# Estimates from a network trained on simulations

Calculations on GaAs/ZnS0.25Se0.75 on GaAs(001) with ML-HSE06 + spin-orbit coupling (remark: this method failed a lab check) yield a valence-band edge of GaAs above that of ZnS0.25Se0.75 of 1.0 eV.
With ML-HSE06 + spin-orbit coupling, we obtain for the magnesium sulfide/AlGaAs (Al fraction 0.1875) heterojunction grown on InP(001) (remark: this method failed a lab check) a valence-band edge of MgS above that of Al0.1875Ga0.8125As of -2.3 eV.
Calculations on the Si0.90625Ge0.0625Sn0.03125/SiGe (Ge fraction 0.8125) heterojunction grown on Si0.75Ge0.25(001) with ML-HSE06 + spin-orbit coupling (remark: this method failed a lab check) yield a valence-band edge of Si0.90625Ge0.0625Sn0.03125 above that of Si0.1875Ge0.8125 of -0.6 eV.
With ML-HSE06 + spin-orbit coupling, we obtain for the indium phosphide/In0.375Ga0.625As0.5625Sb0.4375 heterojunction grown on InP(001) (remark: this method failed a lab check) a valence-band edge of InP above that of In0.375Ga0.625As0.5625Sb0.4375 of -0.9 eV.
With ML-HSE06 + spin-orbit coupling, we obtain for the In0.375Al0.375Ga0.25As0.6875P0.3125/InAlP (In fraction 0.25) heterojunction grown on GaAs(001) (remark: this method failed a lab check) a valence-band edge of In0.375Al0.375Ga0.25As0.6875P0.3125 above that of In0.25Al0.75P of 0.6 eV.
Calculations on GaAs0.8125P0.1875/Al0.5625Ga0.4375As0.6875Sb0.3125 on GaAs(110) with ML-HSE06 + spin-orbit coupling (remark: this method failed a lab check) yield a valence-band edge of GaAs0.8125P0.1875 above that of Al0.5625Ga0.4375As0.6875Sb0.3125 of -0.3 eV.
With ML-HSE06 + spin-orbit coupling, we obtain for the AlGaSb (Al fraction 0.375)/indium arsenide heterojunction grown on ZnTe(001) (remark: this method failed a lab check) a valence-band edge of Al0.375Ga0.625Sb above that of InAs of 0.5 eV.
With ML-HSE06 + spin-orbit coupling, we obtain for the InGaAs (In fraction 0.1875)/Hg0.5Zn0.5S0.3125Se0.6875 heterojunction grown on InP(110) (remark: this method failed a lab check) a valence-band edge of In0.1875Ga0.8125As above that of Hg0.5Zn0.5S0.3125Se0.6875 of 0.7 eV.
Calculations on the In0.1875Al0.8125As0.75P0.25/GaPSb (Sb fraction 0.5) heterojunction grown on GaAs(001) with ML-HSE06 + spin-orbit coupling (remark: this method failed a lab check) yield a valence-band edge of In0.1875Al0.8125As0.75P0.25 above that of GaP0.5Sb0.5 of -0.9 eV.
With ML-HSE06 + spin-orbit coupling, we obtain for the gallium arsenide/In0.75Ga0.25As0.3125P0.6875 heterojunction grown on GaSb(001) (remark: this method failed a lab check) a valence-band edge of GaAs above that of In0.75Ga0.25As0.3125P0.6875 of 0.4 eV.
Calculations on the AlGaN (Al fraction 0.0625)/InGaN (In fraction 0.125) heterojunction grown on In0.125Ga0.875N(0001) with ML-HSE06 + spin-orbit coupling (remark: this method failed a lab check) yield a valence-band edge of Al0.0625Ga0.9375N above that of In0.125Ga0.875N of -0.1 eV.
Calculations on the In0.4375Ga0.5625As0.6875P0.3125/SiSn (Sn fraction 0.0625) heterojunction grown on Si0.5Ge0.5(110) with ML-HSE06 + spin-orbit coupling (remark: this method failed a lab check) yield a valence-band edge of In0.4375Ga0.5625As0.6875P0.3125 above that of Si0.9375Sn0.0625 of 0.2 eV.